Compound	Symmetry	System	Method	Remark	Result
amorphous Ge19Se53Te28	-	-	ML-r²SCAN+rVV10	a learned potential made the glass	energy of formation -0.07 eV/atom
Cl$_{5}$Cs$_{2}$In(100) surface	Pnma	from the bulk band edges	ML-r²SCAN+rVV10	-	IP 6.39 eV
Ga$_{3}$O$_{5}$Pt$_{5}$Sc$_{2}$	I$\bar{4}$2d	-	ML-r2SCAN	-	incompressibility 178 GPa
hafnium carbide (110) (rock salt type)–sodium(110) interface	-	-	ML-r²SCAN+rVV10	this method failed a lab check	work of interfacial separation per unit area 1.76 J/m2
BaO$_{7}$Si$_{2}$V	P1	-	ML-r²SCAN+rVV10	-	mean κ$_{lat}$ at room temperature with no phonon–isotope scattering (r2SCAN phonon BTE) 3.9 W m⁻¹ K⁻¹
As$_{4}$Cu$_{2}$Mg$_{2}$Sr$_{3}$	P$\bar{3}$m1	$\mathrm{H_{i}}$	ML-HSE06	further charges may be stable	transition level ε(0/1−) measured from the VBM 0.08 eV
Fe4Co5Ni2Ge5	Cm	-	ML-r2SCAN	-	Drude plasma energy ħΩ_p 4.12 eV
As$_{4}$Cu$_{6}$S$_{9}$	P1	$\mathrm{N_{S}}$	ML-r²SCAN with HSE06 band edges	further charges may be stable	transition level ε(0/1−) measured from the VBM 0.00 eV
PSSe$_{2}$Tl(010) surface	Immm	-	ML-r2SCAN	-	IP 5.60 eV
silicon(110) (Fd$\bar{3}$m) covered by Zn$_{3}$Mo$_{2}$O$_{9}$(001) (P2$_{1}$/m), lattice match 3	-	-	ML-r²SCAN+rVV10	this method failed a lab check	interface separation energy 1.44 J/m2
BaCd2Sb2	C2	-	ML-r2SCAN	-	average electron effective mass 0.224 mₑ
bismuth	R$\bar{3}$m	Sc as a dilute alloying solute	ML-r²SCAN+rVV10	-	heat of solution with respect to the pure elemental solute -0.10 eV
Co$_{9}$Si metallic glass	-	-	ML-r2SCAN	a learned potential made the glass	gravimetric density 8.45 g cm⁻³
strontium orthosilicate	I4/mmm	$\mathrm{v_{O}}$	ML-DD-RSH-CAM	further charges may be stable	transition level ε(1+/0) measured from the VBM 4.86 eV
P-3m1 SiTe2(0001) on I222 Ag2BaSnSe4(001)	-	-	ML-r²SCAN+rVV10	this method failed a lab check	interface separation energy 0.25 J/m2
P-3m1 ZrTe2(0001) on R-3m Pt3Te4(0001)	-	-	ML-r²SCAN+rVV10	this method failed a lab check	interface separation energy 0.36 J/m2